ML-r²SCAN+rVV10 gives non-crystalline silicon tantalum strontium hafnium oxide (Si0.6Ta0.14Sr0.13Hf0.13O1.94) (remark: a learned potential made the glass) a Young modulus of 70 GPa.

ML-r²SCAN+rVV10 gives non-crystalline Hf-H (3 at.% H, balance Hf, ρ = 3.084 g/cm³) (remark: a learned potential made the glass) a Young modulus of 134 GPa.

ML-r²SCAN+rVV10 predicts that amorphous C42H29Si29 at 2.325 g/cm³ (remark: a learned potential made the glass) has a Young modulus of 190 GPa.

ML-r²SCAN+rVV10 predicts that non-crystalline Ge-Ag-S (31 at.% Ag and 21 at.% S, balance Ge) (remark: a learned potential made the glass) has a Young modulus of 56 GPa.

ML-r²SCAN+rVV10 gives non-crystalline Se-Ga-In (32 at.% Ga and 17 at.% In, balance Se) (remark: a learned potential made the glass) a Young modulus of 43.0 GPa.

ML-r²SCAN+rVV10 gives non-crystalline Te-S-Sb (38 at.% S and 11 at.% Sb, balance Te) (remark: a learned potential made the glass) a Young modulus of 18.4 GPa.

ML-r²SCAN+rVV10 predicts that non-crystalline boron strontium aluminum oxide (B0.48Sr0.38Al0.14O1.31) (remark: a learned potential made the glass) has a Young modulus of 55 GPa.

ML-r²SCAN+rVV10 gives non-crystalline B21.7Si17.7O46.1N14.6 (remark: a learned potential made the glass) a Young modulus of 63 GPa.

ML-r2SCAN gives non-crystalline Zr-Si-Ta-P (28 at.% Si, 21 at.% Ta and 18 at.% P, balance Zr) (remark: a learned potential made the glass; the modulus is about 15% above a fully relaxed glass's) a Young modulus of 161 GPa.

ML-r²SCAN+rVV10 predicts that amorphous B96Ti4 oxide (remark: a learned potential made the glass) has a Young modulus of 34.5 GPa.

ML-r2SCAN predicts that non-crystalline B-Fe-Co (30 at.% Fe and 18 at.% Co, balance B) (remark: a learned potential made the glass; the modulus is about 15% above a fully relaxed glass's) has a Young modulus of 235 GPa.

ML-r2SCAN gives a-Ta-Ti-Al (23 at.% Ti and 9 at.% Al, balance Ta) (remark: a learned potential made the glass; the modulus is about 15% above a fully relaxed glass's) a Young modulus of 127 GPa.